Estimates, from a fitted model

compound | ML-estimated thermal conductivity κ [W/m·K]
CeCuP2 is 5.6
Ag5RbTe3 is 0.193
LaAl12Fe4 is 6.1
Cd0.13Zn0.87Te is 3.91
NaNdAs4O12 is 2.85
CdZr6Bi2 is 7.6
ZnHgO2 is 4.12
Ge0.02Sn0.98S is 1.27
AlInS3 is 1.40
GaSiS3 is 2.85
Mg0.8Zn0.2O [Fm-3m] is 10.4
Cu0.45Sb0.3Ag0.2InTe2 is 1.04
MnSnP2 is 9.5
K4Te4Sn [P2_12_12_1] is 0.66
OFe2P2 is 7.0
CuCr0.8Si1.2S4 is 1.34
GeAsO is 5.1
ScBr3 is 1.70
Gd3FeO6 is 3.56
GeBiTe3 is 0.71
Mg2Cd7In6Se12S6 is 1.57
CeSiS4 is 1.62
LiBiTe2 is 0.70
Cs2MgGe5O12 is 1.96
MnNS3 is 4.15
Ca2.88Fe0.09Mn0.03Al2Si3S11.9O0.1 is 1.67
Rb2TaBr7 is 0.437
TiInAs is 9.6
Ce2PCl2 is 2.29
Rh3As2Te2 is 9.5
Sr0.95Cu0.05FPbBiS3 is 0.76
Mg0.93Zn0.8088Be1.2132Y0.048N3 is 5.4